Approximate values from a learned model:

Q: What does ML-r2SCAN+rVV10 give for AsHSO5F2 (C2/c) (remark: without LO-TO splitting)?
A: The top optical phonon is 2918 cm-1.

Q: What does ML-hybrid DFT (HSE06) give for KLiCrO4 (F-43m)?
A: The estimated band gap is 4.3 eV.

Task: estimate the ML-r2SCAN+U+rVV10 result for Mg2Mn3Be2F14 (Pa-3).
Answer: shear modulus 40 GPa

Task: estimate the ML-r2SCAN+rVV10 result for cubic Mo3Ga (110) on a rhombohedral RbLaS2 (10-14) substrate (remark: this method failed a lab check).
Answer: work of separation 1.6 J/m²

Task: estimate the ML-DD-RSH-CAM result for an interstitial H atom in barium bismuth oxyborate (P21/m) (remark: further charges may be stable).
Answer: transition level above valence band (+1/0) 4.0 eV

Task: estimate the ML-DFT (r2SCAN) result for non-crystalline niobium titanium oxide (Ti/(Nb+Ti) = 0.4) (remark: a learned potential made the glass).
Answer: static dielectric constant 27

Task: estimate the ML-DFT (r2SCAN) result for Cs6Au5Br (100) (C2/m).
Answer: surface energy 0.2 J/m2

Task: estimate the ML-r2SCAN with hybrid band edges result for the 4H-SiC/Al0.9Hf0.1O1.33N0.15 interface (remark: a learned potential made the glass; this method failed a lab check).
Answer: electron barrier 0.9 eV

Task: estimate the ML model of a learned potential result for amorphous Si55Hf38Ti7 oxynitride with 31% N.
Answer: density 4.4 g/cm³

Q: What does ML-DFT (r2SCAN) give for LaCoN3 (C2/m) (remark: without LO-TO splitting)?
A: The top optical phonon is 1928 cm-1.

Q: What does ML-r2SCAN+rVV10 give for Sc3Pt4As4 (Immm)?
A: The estimated band gap is 0.0 eV.

Q: What does ML-PBEsol + spin-orbit coupling give for Zr2Ta2ZnGaPd2 (Pmc21)?
A: The phonon-limited resistivity at 300 K is 84 μΩ cm.

Task: estimate the ML-r2SCAN+rVV10 result for the (110) surface of Tl2Cr2GeSe6 (C2/m).
Answer: ionization energy 5.0 eV

Q: What does ML-DFT (r2SCAN) give for Sr3LaIn6Sn8Ge18 (Amm2)?
A: The plasma frequency is 2.4 eV.

Q: What does ML-DFT (r2SCAN) give for Hf2Pd2In (P4/mbm)?
A: The shear modulus is 57 GPa.

Task: estimate the ML-DFT (r2SCAN) result for Cs2Ca4SiAs2 (I4/mmm).
Answer: mean lattice thermal conductivity with one isotope of each element at 300 K by the Boltzmann equation in r2SCAN 1.8 W/(m K)